Predictions of a model fitted to DFT for materials that may not exist (not first-principles results).

Crystal  Symmetry  Case  Method  Remark  Result
CaMg(CO3)2  R-3  V_Ca  ML-HSE06 hybrid DFT  further charges may be stable  transition level above valence band (0/-1) 1.18 eV
fcc Pd  -  dilute solid solution of phosphorus  ML-r2SCAN meta-GGA  -  heat of solution from its element -0.94 eV
R-3 ZnGeO3(0001) on Fm-3m TiN(100)  -  -  ML-r2SCAN+rVV10  this method failed a lab check  work of separation 1.27 J/m²
Mn5ScN6  C2/m  (010) surface plane  ML-r2SCAN meta-GGA  -  surface energy 1.36 J/m²
Ba2La14Mg6IrRh5  Cmmm  -  ML-GGA-PBEsol  -  shear modulus 14.4 GPa
SrCa2Pb4S7  C2/m  (131) surface plane  ML-r2SCAN+rVV10  -  ionization energy 4.56 eV
CaSc2Si4O12  C2  -  ML-HSE06 hybrid DFT  -  electronic permittivity 2.90
Nb3PI4Br3  P3m1  -  ML-HSE06 with spin-orbit coupling  -  estimated band gap 1.15 eV
SrSc2O4  Pnma  -  ML-HSE06 hybrid DFT  -  estimated band gap 5.19 eV
Cs8AlO4  Ibam  -  ML-r2SCAN meta-GGA  -  bulk modulus 9.2 GPa
Cs2AgFeF6  Fm-3m  -  ML-GW (G0W0 from r2SCAN)  -  estimated band gap 4.16 eV
Pbcn Mo2C(101) on Cmcm CaSO4(100)  -  -  ML-r2SCAN+rVV10  this method failed a lab check  work of separation 0.77 J/m²
NiAl3V4O16  P-1  calculated at 300 K  ML-r2SCAN+U  -  isotopically pure lattice thermal conductivity 9.6 W/(m K)
KNbO3/Ba0.5Ca0.5Zr0.25Hf0.75O3, pseudomorphic on Sr0.5Pb0.5Zr0.75Sn0.25O3(001)  -  -  an ML model of a dielectric-dependent hybrid+SOC  this method failed a lab check  electron barrier from the first layer into the second 2.55 eV
VNi2Pd  Ama2  -  ML-r2SCAN meta-GGA  -  estimated band gap 0.00 eV
InTi3N2  P63/mmc  (10-10) surface plane  an ML model of the study of adsorption in HSE06+D4 (starting from r2SCAN's structures)  -  adsorption energy of H by HSE06+D4 -0.64 eV
K0.5Ag0.5TaO3/PbTi0.25Ge0.75O3, pseudomorphic on SrTiO3(001)  -  -  an ML model of a dielectric-dependent hybrid+SOC  this method failed a lab check  electron barrier from the first layer into the second -0.17 eV
Co(N2H5)2(SO4)2  P-1  -  ML-r2SCAN+U+rVV10  without LO-TO splitting  highest zone-center phonon 3518 cm⁻¹
NaCdZn2F7  Imma  F_i migration, ion charge: 2, path: the easiest  ML-HSE06 on a learned potential's paths  -  migration barrier 0.26 eV
SrBi2O4 (100)/Sr2Nb2O7 (010) heterojunction  -  -  ML-r2SCAN+rVV10 with HSE06 band edges  -  valence offset (film less substrate) 1.55 eV
a-Ge50Se43S7  -  -  ML-r2SCAN+rVV10  a learned potential made the glass  Young's modulus 31.3 GPa
SrF2 (110)/Li2O (111)  -  -  ML-r2SCAN+rVV10  this method failed a lab check  work of separation 0.61 J/m²
NdScCl3  C2/m  (100) surface plane  ML-r2SCAN+rVV10  4f levels left out  ionization energy 4.03 eV
AgCuCrO4  I-4  -  ML-r2SCAN meta-GGA  -  hole mass 3.11 m_e
a-Sc2O3-SiO2-Al2O3 (32.1 mol% Sc2O3 and 20.6 mol% Al2O3, balance SiO2)  -  -  ML-r2SCAN meta-GGA  a learned potential made the glass  formation energy -3.28 eV/atom
a-Se61Sb30Ga9  -  -  ML-r2SCAN+D3  a learned potential made the glass  estimated gap without tail states 1.48 eV
Ag (111) on MgNb2O6 (010)  -  -  ML-r2SCAN+rVV10 with HSE06 band edges  this method failed a lab check  electron barrier 1.21 eV
Fe3SnV2(AsO4)6  P1  -  ML-HSE06 hybrid DFT  -  estimated band gap 1.79 eV
CoHg2Cu  R-3m  -  ML-HSE06 hybrid DFT  -  estimated band gap 0.00 eV
HgMgSe (31.25% Hg)/In0.5Al0.4375Ga0.0625As, pseudomorphic on InP(001)  -  -  ML-HSE06+SOC  this method failed a lab check  electron barrier from the first layer into the second 0.24 eV
BaMoO4 (112)/cubic HfO2 (110)  -  -  ML-r2SCAN+rVV10  this method failed a lab check  work of separation 1.39 J/m²
Mo (110) on AgCd2GaS4 (100)  -  -  ML-r2SCAN+rVV10 with HSE06 band edges  this method failed a lab check  electron barrier 0.19 eV